Calculated results with some random noise added

| compound | space group | case | method | remark | result |
|---|---|---|---|---|---|
| silicon | - | boron substituting for silicon paired with carbon at a silicon site | approximate HSE06 | - | binding energy (attraction positive) for B_Si(-1) + C_Si(0) → B_Si–C_Si(-1) -0.92 eV |
| 4H-SiC | - | nearest-neighbour configuration of O at an interstitial site and an extra F atom between lattice sites | approximate HSE06 | - | E_B (neutral) 1.94 eV |
| alpha-quartz SiO2 | P3221 | Hf occupying one Si site in the first coordination shell of substitutional C on the O site | approximate HSE06 | C_O–Hf_Si(+2) may not be converged; the host may rearrange around C_O–Hf_Si(+2) | binding energy of the pair in charge state +2 1.23 eV |
| polar orthorhombic HfO2 | - | complex of a single Zr atom replacing Hf and one C atom in place of a host O atom at nearest-neighbour separation | approximate HSE06 | - | pair binding energy (C_O(-2) + Zr_Hf(0) → C_O–Zr_Hf(-2)) 0.49 eV |
| wurtzite AlN | - | Ge substituting for Al adjacent to the C-on-N substitution | approximate HSE06 | - | binding energy (positive if they attract) (C_N(-1) + Ge_Al(-1) → C_N–Ge_Al(-2)) 0.24 eV |
| theta-Al2O3 | C2/m | first-neighbour pair formed by a single N atom replacing O and the V_Al defect | approximate HSE06 | N_O–v_Al(-4) may not be converged; N_O–v_Al can rearrange into a lower defect; v_Al(-3) may not be converged | energy lowering upon pairing, N_O(-1) + v_Al(-3) → N_O–v_Al(-4) -1.54 eV |
| diamond | - | Al atom occupying a C site next to substitutional O on the C sublattice | approximate HSE06 | - | pair binding energy at total charge 0 4.38 eV |
| β-Si3N4 | - | first-neighbour pair formed by substitutional Mg on the Si site and the H_i defect | approximate HSE06 | - | pair binding energy (Mg_Si(-2) + H_i(+1) → Mg_Si–H_i(-1)) 1.72 eV |
| hexagonal La2O3 | - | Ge on La's site next to a vacancy of La | approximate HSE06 | the host may rearrange around Ge_La–v_La(0); Ge_La–v_La can rearrange into a lower defect; the host may rearrange around v_La(-1) | binding energy of the 0 complex 0.41 eV |
| germanium | - | As substituting for Ge adjacent to the As_Ge substitutional defect | approximate HSE06 | - | binding energy of the +1 complex 0.1 eV |
| monoclinic ZrO2 | P21/c | Hf_Zr-Hf_Zr pair | approximate HSE06 | - | binding energy of the complex formed via Hf_Zr(0) + Hf_Zr(0) → Hf_Zr–Hf_Zr(0) -0.39 eV |
| β-Ga2O3 | - | Zn on Ga's site next to Zn on Ga's site | approximate HSE06 | - | neutral-state association energy 1.21 eV |